{"compound": "Ga0.375In0.625As/Ga0.6875In0.3125Sb heterostructure on a (001) GaAs0.375Sb0.625 substrate", "method": "ML-HSE06 with spin–orbit coupling", "remark": "this method failed a lab check", "hole barrier from In0.625Ga0.375As into In0.3125Ga0.6875Sb [eV]": -0.88}